{"formula": "NbB deposited on InGaAs₂ (001)", "xc": "ML-r²SCAN", "interface energy E_int [J m⁻²]": 1.49}
{"formula": "CuAl₂ deposited on SiGe (110)", "xc": "ML-r²SCAN", "interface energy E_int [J m⁻²]": 1.00}
{"formula": "V₅Si₃ deposited on Ga₂AsP (001)", "xc": "ML-r²SCAN", "interface energy E_int [J m⁻²]": 1.33}
{"formula": "LaZn₄ deposited on Ge (111)", "xc": "ML-r²SCAN", "interface energy E_int [J m⁻²]": 0.12}
{"formula": "ScPt₃ deposited on BP (110)", "xc": "ML-r²SCAN", "interface energy E_int [J m⁻²]": 1.41}
{"formula": "Ti₂In₅ deposited on AlN (0001̄)", "xc": "ML-r²SCAN", "interface energy E_int [J m⁻²]": 1.79}
{"formula": "NiP₃ deposited on Ge (001)", "xc": "ML-r²SCAN", "interface energy E_int [J m⁻²]": 0.76}
{"formula": "PtAl₂ deposited on 6H-SiC (0001̄)", "xc": "ML-r²SCAN", "interface energy E_int [J m⁻²]": 1.87}
{"formula": "NiAs2 on Si(001), with segregated Te", "xc": "ML-r²SCAN", "interface energy E_int [J m⁻²]": 0.90}
{"formula": "V3Pd on BP(110)", "xc": "ML-r²SCAN", "interface energy E_int [J m⁻²]": 1.07}
{"formula": "Co₂Si deposited on F-terminated diamond (110)", "xc": "ML-r²SCAN", "interface energy E_int [J m⁻²]": -2.65}
{"formula": "ScPt3 on SiGe(110)", "xc": "ML-r²SCAN", "interface energy E_int [J m⁻²]": -0.07}